Rough figures, taken from calculations and perturbed at random

formula, symmetry, case, functional, remark, result
polar orthorhombic HfO2, -, silicon replacing a hafnium atom paired with a Ta_Hf substitution, approximate HSE06, -, fixed-charge binding energy for Si_Hf(+1) + Ta_Hf(+1) → Si_Hf–Ta_Hf(+2) 0.38 eV
monoclinic ZrO2, P21/c, Si_Zr-F_i complex, approximate HSE06, the host may rearrange around Si_Zr–F_i(0); Si_Zr–F_i can rearrange into a lower defect; the host may rearrange around F_i(0); F_i can rearrange into a lower defect, charge-neutral pair binding energy 0.33 eV
β-Ga2O3, -, Zr on Ga's site next to a vacancy of Ga, approximate HSE06, Zr_Ga–v_Ga can rearrange into a lower defect; v_Ga can rearrange into a lower defect, binding energy (positive if they attract) (Zr_Ga(+1) + v_Ga(-1) → Zr_Ga–v_Ga(0)) 0.21 eV
bixbyite In2O3, Ia-3, complex of N at an O site and a vacancy on the In site, approximate HSE06, -, binding energy evaluated at the conduction band's bottom 1.68 eV
wurtzite AlN, -, Mg on the Al site beside a Li_Al substitution, approximate HSE06, -, binding energy (positive if they attract) (Li_Al(-1) + Mg_Al(-1) → Li_Al–Mg_Al(-2)) -0.78 eV
diamond cubic Si, -, Bi_Si-C_i pair, approximate HSE06, the host may rearrange around Bi_Si–C_i(0), neutral binding energy 1.27 eV
4H-SiC, -, Ge on the Si site paired with substitutional Sc on the Si sublattice, approximate HSE06, -, association energy for Ge_Si(0) + Sc_Si(0) → Ge_Si–Sc_Si(0) -0.34 eV
InGaZnO4, P2/m, "Si_Ga-Zn_Ga complex, an ordered alloy", approximate HSE06, -, binding energy (positive if they attract) (Si_Ga(+1) + Zn_Ga(-1) → Si_Ga–Zn_Ga(0)) 0.53 eV